Estimates from a network trained on simulations for possibly hypothetical materials

ML-r2SCAN, quasi-harmonic to first order run on ScMnFe4 (F-43m) finished: mean linear thermal expansion at 300 K by r2SCAN = 13.0 10⁻⁶/K
ML-r2SCAN, quasi-harmonic to first order run on Sr6Bi2Ga12O27 (R3) finished: mean linear thermal expansion at 300 K by r2SCAN = 6.0 10⁻⁶/K
ML-r2SCAN run on Bi4ZnSi3O13 (P63) finished: mean linear thermal expansion at 300 K = 7.3 ppm/K
ML-r2SCAN, quasi-harmonic to first order run on Tl2Si2O7 (P21/c) finished: mean linear thermal expansion at 300 K by r2SCAN = 4.5 10⁻⁶/K
ML-r2SCAN run on CrHfNbO6 (P42nm) finished: mean linear thermal expansion at 300 K = 4.2 ppm/K
ML-r2SCAN+rVV10 run on ordered GeTe0.25S0.75 (I4132) finished: mean linear thermal expansion at 300 K = 14.8 ppm/K
ML-r2SCAN run on Ge3P4 (P63/m) finished: mean linear thermal expansion at 300 K = 5.5 ppm/K
ML-r2SCAN run on Ti2ON (P4/mmm) finished: mean linear thermal expansion at 300 K = 8.2 ppm/K
ML-r2SCAN run on Fr2Gd2NbVO9 (Pm) finished: mean linear thermal expansion at 300 K = 11.5 ppm/K
ML-r2SCAN, quasi-harmonic to first order run on TiVN (P4/nmm) finished: mean linear thermal expansion at 300 K by r2SCAN = 6.1 10⁻⁶/K
ML-r2SCAN, quasi-harmonic to first order run on ScMgRh4In2 (P4/mmm) finished: mean linear thermal expansion at 300 K by r2SCAN = 10.2 10⁻⁶/K
ML-r2SCAN, quasi-harmonic to first order run on Ag4Ga (Pnma) finished: mean linear thermal expansion at 300 K by r2SCAN = 22.4 10⁻⁶/K
ML-r2SCAN run on LAO (C2/c) finished: mean linear thermal expansion at 300 K = 7.1 ppm/K
ML-r2SCAN+rVV10, quasi-harmonic to first order run on RbLi2TlTiO4 (Ima2) finished: mean linear thermal expansion at 300 K by r2SCAN = 16.5 10⁻⁶/K
ML-r2SCAN, quasi-harmonic to first order run on ZnAlAsSe (R3m) finished: mean linear thermal expansion at 300 K by r2SCAN = 6.5 10⁻⁶/K
ML-r2SCAN run on SrGa2Sn2 (I4/mmm) finished: mean linear thermal expansion at 300 K = 19.2 ppm/K
ML-r2SCAN run on Y5Hf (Cmmm) finished: mean linear thermal expansion at 300 K = 9.8 ppm/K
ML-r2SCAN, quasi-harmonic to first order run on ZrTi2N3 (Immm) finished: mean linear thermal expansion at 300 K by r2SCAN = 7.6 10⁻⁶/K
ML-r2SCAN, quasi-harmonic to first order run on MnCa4 (Cmmm) finished: mean linear thermal expansion at 300 K by r2SCAN = 19.3 10⁻⁶/K
ML-r2SCAN, quasi-harmonic to first order run on Fe2Al5Ge3 (Pnma) finished: mean linear thermal expansion at 300 K by r2SCAN = 12.6 10⁻⁶/K
ML-r2SCAN run on CdSiAsP (Cc) finished: mean linear thermal expansion at 300 K = 5.5 ppm/K
ML-r2SCAN, quasi-harmonic to first order run on ZnSiN2 (P-4m2) finished: mean linear thermal expansion at 300 K by r2SCAN = 3.7 10⁻⁶/K
ML-r2SCAN, quasi-harmonic to first order run on CaTiNb2C3Se2 (Cm) finished: mean linear thermal expansion at 300 K by r2SCAN = 8.2 10⁻⁶/K
ML-r2SCAN, quasi-harmonic to first order run on Ni9Rh7 (Pm-3m) finished: mean linear thermal expansion at 300 K by r2SCAN = 10.5 10⁻⁶/K
ML-r2SCAN, quasi-harmonic to first order run on AcTh2ZrZn2O6 (P2) finished: mean linear thermal expansion at 300 K by r2SCAN = 7.9 10⁻⁶/K
ML-r2SCAN+rVV10 run on magnesium scandium selenide (R-3m) finished: mean linear thermal expansion at 300 K = 11.7 ppm/K
ML-r2SCAN, quasi-harmonic to first order run on Sn2Te3AsPd5 (Cm) finished: mean linear thermal expansion at 300 K by r2SCAN = 12.4 10⁻⁶/K
ML-r2SCAN run on thulium tantalate (Pnma) finished: mean linear thermal expansion at 300 K = 7.4 ppm/K
ML-r2SCAN run on BeTiO3 (R3c) finished: mean linear thermal expansion at 300 K = 6.8 ppm/K
ML-r2SCAN, quasi-harmonic to first order run on Zr2TiZn27Sn3 (R-3m) finished: mean linear thermal expansion at 300 K by r2SCAN = 18.5 10⁻⁶/K
ML-r2SCAN run on ScHf6N9 (C2/m) finished: mean linear thermal expansion at 300 K = 6.6 ppm/K
ML-r2SCAN run on CePo2 (P4/nmm) finished: mean linear thermal expansion at 300 K = 17.3 ppm/K